Formula, Space group, Case, Functional, Remark, Result
P21/c HfO2(111) on Fm-3m CsF(110), -, -, ML-r2SCAN+rVV10, this method failed a lab check, interface separation energy 0.78 J/m²
tetragonal Pd₂AlBi, P4/nmm, -, ML-DFT (r2SCAN), -, compression modulus 69 GPa
rhombohedral Sr₂LaBiO₆, R-3, -, ML-DFT (r2SCAN), -, me* 0.69 m_0
Ta₂O₅ (100) with a K (110) overlayer, -, -, ML-r2SCAN+rVV10 with HSE06 band edges, -, n-type Schottky barrier 0.21 eV
orthorhombic ordered Rb₀.₅Cs₀.₅SbS₂, Ibam, -, ML-r2SCAN+rVV10, -, me* 0.75 m_0
InAlP2, R3m, Cr on In's site, ML-r2SCAN with HSE06 band edges, further charges may be stable, acceptor ionization energy (0/-) 1.26 eV
tetragonal Sm₂ScSi₂, P4/mbm, -, ML-DFT (r2SCAN), -, αV/3 at 300 K 9.8 ppm/°C
monoclinic CeAlBO₅, C2/c, -, ML-DFT (r2SCAN), -, "directionally averaged lattice thermal conductivity κl at 300 K for a monoisotopic composition (Peierls–Boltzmann equation, r2SCAN) 7.2 W/(m K)"
film of Im-3m V (110) on Fm-3m CdF₂ (111), -, -, ML-r2SCAN+rVV10, this method failed a lab check, interface separation energy 2.28 J/m²
(10-11)-oriented rhombohedral LiCu₃Ge₂O₆ surface, R-3c, from the bulk band edges, ML-DFT (r2SCAN), -, ionization potential 4.65 eV
(20-21)-oriented hexagonal SmIrSn surface, P-62m, -, ML-DFT (r2SCAN), -, surface formation energy 1.28 J/m²
non-crystalline BaO-doped TeO₂ (13 mol% BaO), -, -, ML-r2SCAN+rVV10, a learned potential made the glass, formation energy -1.33 eV/atom
InF2AsS2, I-4m2, "(001) surface, from the bulk band edges", ML-hybrid DFT (HSE06), -, ionization potential 6.55 eV
rhombohedral BaZrO₃, R-3, "N(O), in the growth that favours it most", ML-r2SCAN with HSE06 band edges, further charges may be stable, E_form (EF at midgap) 1.53 eV
"non-crystalline HfO₂-Al₂O₃-BaO-Ta₂O₅ (26.4 mol% BaO, 16.4 mol% Al₂O₃ and 9.4 mol% Ta₂O₅, balance HfO₂)", -, -, ML-r2SCAN+rVV10, a learned potential made the glass, volumetric mass density 6.79 g/cc
(1-32)-oriented triclinic ordered Ag₂Ga₀.₁₂₅Al₁.₈₇₅OSe₃ surface, P1, -, ML-DFT (r2SCAN), -, surface formation energy 0.49 J/m²
Al (111)/ML α-In₂Se₃ (octahedral In down) junction, -, -, ML-r2SCAN+rVV10, -, unrelaxed separation energy per unit area 0.87 J/m²
non-crystalline WO₃-doped SiO₂ (14 mol% WO₃), -, -, ML-r2SCAN+rVV10, a learned potential made the glass, volumetric mass density 2.88 g/cc
amorphous Al81Ge19 oxide, -, -, ML-r2SCAN+rVV10, a learned potential made the glass, Young's modulus of elasticity 148 GPa
monoclinic Li₃YCu₈, P2/m, -, ML-DFT (r2SCAN), -, formation enthalpy -0.10 eV/atom
WIr4Bi, I4/mmm, -, ML-DFT (PBEsol), -, room-temperature resistivity 25.8 micro-ohm cm
tetragonal Mg₃ZnON₂, P4/mmm, -, ML-DFT (r2SCAN), -, static k value 15.3
amorphous Ge10S90, -, -, ML-r2SCAN+D3, a learned potential made the glass, formation energy -0.05 eV/atom
cubic Y₃Au₃Bi₄, I-43d, Mg(Y), ML-r2SCAN+rVV10 with HSE06 band edges, further charges may be stable, acceptor ionization energy (0/-) 0.00 eV